cubic Zr₄TiTe₈ (space group Im3̄m, cubic); ML-HSE06; predicted band gap 0.00 eV
monoclinic Hg₂CdS₃ (space group C2, monoclinic); ML-DD-r2SCANH with spin-orbit coupling; predicted band gap 2.27 eV
rhombohedral Y₂OsI₂ (space group R3̄m, rhombohedral); ML-HSE06; predicted band gap 0.77 eV
monoclinic Ba₂La₂O₅ (space group C2/m, monoclinic); ML-HSE06; predicted band gap 4.23 eV
rhombohedral CeCr₆S₈ (space group R3̄, rhombohedral); ML-HSE06; predicted band gap 0.58 eV
cubic KMgS₃ (space group Pn3̄m, cubic); ML-HSE06; predicted band gap 2.41 eV
triclinic K₄Sr₄ScSb₃As₂O₁₅ (space group P1̄, triclinic); ML-G0W0 with spin-orbit coupling; predicted band gap 4.73 eV
tetragonal AgZn₂ScS₄ (space group I4̄2m, tetragonal); ML-HSE06; predicted band gap 3.09 eV
cubic Sm₂Nb₂O₇ (space group Fd3̄m, cubic); ML-HSE06 (remark: 4f levels left out); predicted band gap 0.66 eV
orthorhombic TiSSe (space group Cmcm, orthorhombic); ML-HSE06 with spin-orbit coupling; predicted band gap 0.12 eV
C7H7N3O6 (space group P-1); ML-HSE06; predicted band gap 3.50 eV
Ba2PdZn4Ge3 (space group P-4m2); ML-HSE06; predicted band gap 0.00 eV
SrCa3SnPb3O12 (space group P21); ML-HSE06; predicted band gap 2.18 eV
monoclinic Ca₃MnBi₂O₈ (space group P2₁, monoclinic); ML-HSE06; predicted band gap 2.12 eV
Cu2TiSn (space group P63/mmc); ML-HSE06; predicted band gap 0.00 eV
AgAlSeS (space group Cc); ML-DD-r2SCANH with spin-orbit coupling; predicted band gap 3.22 eV
Na8Ba7SnNb8S32 (space group Pm); ML-HSEsol; predicted band gap 2.54 eV
monoclinic SnSiS₃ (space group P2₁/c, monoclinic); ML-HSE06+D3; predicted band gap 2.47 eV
ZrRuZnSb (space group F-43m); ML-HSE06; predicted band gap 0.00 eV
HfI4 (space group P21/c); ML-DD-RSH-CAM with spin-orbit coupling; predicted band gap 3.58 eV
CsNaAgNiTe2 (space group P-4m2); ML-HSE06+D3; predicted band gap 1.37 eV
Ni56Si7ThN48 (space group F222); ML-HSE06; predicted band gap 0.09 eV
orthorhombic KAsO₂ (space group Pbcm, orthorhombic); ML-G0W0 with spin-orbit coupling; predicted band gap 6.41 eV
monoclinic LiBa₂YHf₄O₁₂ (space group P2/c, monoclinic); ML-HSE06; predicted band gap 5.50 eV
orthorhombic Na₆UV₂O₁₁ (space group Cmc2₁, orthorhombic); ML-QSGW; predicted band gap 6.87 eV
hexagonal ThSeS (space group P6̄2m, hexagonal); ML-HSE06; predicted band gap 0.90 eV
PrYBr5 (space group P21/m); ML-HSE06 (remark: 4f levels left out); predicted band gap 0.85 eV
Nd3IrO6 (space group R-3); ML-G0W0 with spin-orbit coupling (remark: 4f levels left out); predicted band gap 3.75 eV
monoclinic Rb₂Sn₂S₃ (space group P2₁/c, monoclinic); ML-HSE06; predicted band gap 2.27 eV
monoclinic La₅Ni₅Zn₂ (space group C2/m, monoclinic); ML-HSE06; predicted band gap 0.00 eV
monoclinic RbK₅F₆ (space group C2/m, monoclinic); ML-HSE06; predicted band gap 8.16 eV
triclinic Zr₃B₂P₈O₂₄F₁₀ (space group P1̄, triclinic); ML-HSE06; predicted band gap 6.56 eV